Neural-network predictions for known or invented materials

Calculations on NbMg2S6 (C2/m, no. 12) with ML-r2SCAN+rVV10 yield a K of 38 GPa.
Calculations on CoSbMoPd4Pt4 (P-3m1) with ML-DFT-r2SCAN yield a K of 205 GPa.
With ML-r2SCAN+rVV10, we obtain for Mn18H20Co2O12 (P-1) a K of 78 GPa.
Calculations on SnCu2Ti2As (I-42d, no. 122) with ML-DFT-r2SCAN yield a K of 123 GPa.